Surrogate-model predictions

When Zn on Zr's site next to interstitial Fe in monoclinic ZrO2 (space group P21/c) is calculated with ML-predicted HSE06 (remark: shallow levels aren't counted), the transition level above valence band (+1/0) is 2.21 eV.

We ran surrogate HSE06 on diffusion of interstitial P in α-quartz silica (q=+5) and found that its migration barrier is 1.78 eV.

We ran surrogate HSE06 on Mg on Si's site next to interstitial H in zinc-blende SiGe (space group F-43m) (an ordered alloy) (remark: shallow levels aren't counted) and found that its transition level below conduction band (0/-1) is 1 eV.

We ran ML-predicted HSE06 on Na on Hf's site next to S on O's site in HfZrO4 (space group Pc) (an ordered alloy) and found that its binding energy (positive if they attract) (between neutral defects) is 3.96 eV.

We ran estimated HSE06 on Sc on Ga's site next to Te on N's site in wurtzite GaN (space group P63mc) (remark: shallow levels aren't counted) and found that its transition level above valence band (+2/+1) is 0.31 eV.

When Ca on C's site next to Mn on C's site in 4H-SiC is calculated with ML-HSE06 (remark: shallow levels aren't counted), the transition level below conduction band (-1/-2) is 0.41 eV.

When diffusion of interstitial K in cuprite cuprous oxide (q=+1) is calculated with estimated r²SCAN, the migration barrier is 0.5 eV.

When the F–C complex (F_i–C_i) in rutile titanium dioxide (space group P42/mnm, no. 136) is calculated with estimated HSE06, the binding energy (positive if they attract) (C_i(+4) + F_i(-1) → C_i–F_i(+3)) is 0.52 eV.

We ran surrogate HSE06 on F on O's site next to Mn on Al's site in α-Al2O3 (space group R-3c) and found that its binding energy (positive if they attract) (F_O(+1) + Mn_Al(+2) → F_O–Mn_Al(+3)) is -0.83 eV.

We ran ML-HSE06 on the Na–W complex (Na_i–W_Hf) in monoclinic hafnium oxide (space group P21/c, no. 14) (remark: shallow levels aren't counted) and found that its transition level above valence band (+1/0) is 4.52 eV.

We ran ML-HSE06 on the H–Na complex (H_i–Na_La) in hexagonal lanthanum oxide (space group P-3m1, no. 164) (remark: shallow levels aren't counted) and found that its transition level below conduction band (-1/-3) is 1.57 eV.

We ran ML-estimated HSE06 on the C–Al complex (C_Zn–Al_Zn) in zincite (zinc oxide) (remark: shallow levels aren't counted) and found that its transition level above valence band (+3/+1) is 1.82 eV.

We ran ML-estimated HSE06 on the Si–Co complex (Si_i–Co_i) in c-silicon and found that its binding energy (positive if they attract) (Co_i(+1) + Si_i(0) → Co_i–Si_i(+1)) is 1.04 eV.

We ran ML-estimated HSE06 on the F–C complex (F_i–C_P) in zinc blende indium phosphide (remark: shallow levels aren't counted) and found that its transition level below conduction band (0/-2) is 0.36 eV.

We ran surrogate r²SCAN on diffusion of Ga-site Fe via Ga vacancies in zinc blende gallium arsenide (q=+2) and found that its migration barrier is 2.43 eV.

When the N–Be complex (N_Se–Be_Zn) in cubic zinc selenide is calculated with ML-HSE06, the binding energy (positive if they attract) (Fermi level at the conduction band's bottom) is 0.02 eV.